Estimated by a model fitted to DFT

1. fcc lead (110) deposited on antiperovskite Ti₃AlN (110): surrogate r²SCAN+rVV10 work of separation 2.6 J/m^2
2. tetragonal tin (101) deposited on monoclinic tantalum oxynitride (100): surrogate r²SCAN+rVV10 (remark: this method failed a lab check: work of separation) work of separation 0.7 J/m^2
3. C2/m CuAl(11-2) on P-4m2 InGaSb2(100) [zincblende (110)]: surrogate r²SCAN+rVV10 (remark: this method failed a lab check: work of separation) work of separation 1.4 J/m^2
4. Pca21 ZrO2(110) on Fm-3m KI(110): surrogate r²SCAN+rVV10 work of separation 0.7 J/m^2
5. rhombohedral Pd₂₀Te₇ (011̄2) deposited on B2 TbMg (100): surrogate r²SCAN+rVV10 work of separation 3.4 J/m^2
6. cubic FeCo (110) deposited on tetragonal Ag₂BaGeS₄ (110): surrogate r²SCAN+rVV10 (remark: this method failed a lab check: work of separation) work of separation 1.7 J/m^2
7. P63/mmc NiAs(10-10) on Pbcn V2C(010): surrogate r²SCAN+rVV10 work of separation 2.9 J/m^2
8. MoSi2-type TaNi₂ (001) deposited on cubic yttrium phosphide (100): surrogate r²SCAN+rVV10 work of separation 2.5 J/m^2
9. rutile ruthenium dioxide (100) deposited on rhombohedral thallium antimony telluride (101̄4): surrogate r²SCAN+rVV10 (remark: this method failed a lab check: work of separation) work of separation 1 J/m^2
10. tetragonal CoPt (001) deposited on orthorhombic niobium monoboride (111): surrogate r²SCAN+rVV10 work of separation 4.6 J/m^2
11. orthorhombic hafnium monosilicide (001) deposited on trigonal Co₂AlSi₂ (0001): surrogate r²SCAN+rVV10 work of separation 3.6 J/m^2
12. osmium (0001) on zirconium monosilicide (210) (FeB type): surrogate r²SCAN+rVV10 (remark: this method has passed no lab check, and failed one on pairs that react) work of separation 3.9 J/m^2
13. P63/mmc CuScO2(11-20) on Pm-3m KMgH3(110): surrogate r²SCAN+rVV10 work of separation 1.2 J/m^2
14. orthorhombic titanium monosilicide (110) deposited on hexagonal aluminum diboride (0001): surrogate r²SCAN+rVV10 work of separation 2.8 J/m^2
15. tetragonal zirconium monosulfide (001) deposited on bcc potassium (100): surrogate r²SCAN+rVV10 work of separation 0.4 J/m^2
16. Pm-3m VIr3(111) on I4/mcm Zr2Ni(110): surrogate r²SCAN+rVV10 work of separation 5.2 J/m^2